Estimates, from a fitted model

For each compound: ML-estimated ion-clamped dielectric constant; ML-estimated energy of formation [eV/atom]; ML-estimated band gap [eV]; ML-estimated highest optical phonon frequency [cm-1]; ML-estimated average atomic volume [Å³/atom]
GdAsO3: 4.48 -2.7 3.8 736 13.6
DyTiO3: 4.36 -3.6 1.2 640 11.6
F6 I3 Sb1: 3.35 -1.6 2.1 602 23
TbV2InCO9: 3.75 -2.5 3.0 1391 12.8
Pr2Sn3Sb3Se3N7: 8.9 -0.53 1.3 653 18.6
Fe3 La1 Ni1 O7: 5.3 -2.1 1.8 710 11.4
SrO0.97S0.03: 3.49 -3.1 5.4 280 17.3
Ca1 O12 Ru4 Zn3: 9.5 -1.6 0.30 684 10.5
Fe1 O4 Sm2: 4.66 -3.1 1.9 615 13.4
GaCl: 5.2 -0.9 2.9 193 26
Cu1 O2 Pd1: 8.0 -0.74 1.2 652 11.4
BaNiSe3: 9.4 -1.0 0.50 253 24
PbZr0.78Ti0.22O3: 5.6 -2.7 3.7 776 14.1
Fe2 S3: 12.2 -0.54 0.8 409 15.9
Gd1.97Yb0.03O3: 3.89 -3.8 5.5 591 15.8
Ca3 P11: 9.4 -0.64 1.2 495 21
Ca5Bi3O9.6S2.4: 4.53 -2.2 2.2 751 16.9
BaSn0.24Ge0.76F4: 2.70 -3.2 4.8 546 17.0
K0.95Rb0.05CoF3: 2.15 -2.7 4.7 428 13.6
SrSiP2: 8.1 -0.9 1.9 514 23
Ba3As2: 9.6 -1.2 0.9 165 37
ZrNF: 5.2 -2.8 3.1 678 12.4
Al2 Cd1 Gd4 Ge3 O16: 3.58 -3.0 5.2 862 12.4
As2 Ca1 Ni1 O7 (P-1, no. 2): 3.23 -1.9 3.8 953 12.2
Cl3 Co1: 4.42 -0.9 2.3 382 21
CuP3: 13.0 -0.16 1.3 498 17.5
Ba1 Bi1 Nb1 O5: 5.1 -2.5 3.3 841 15.2
In1 La1 Te3: 10.4 -1.1 0.71 172 33
Br3 Lu1: 3.45 -2.1 5.3 209 33
NiICl: 4.72 -0.66 2.4 323 25
F-43m Al0.32In0.68P: 8.5 -0.48 2.1 408 24
Bi0.7Y0.3VO4: 5.2 -2.3 2.6 906 13.6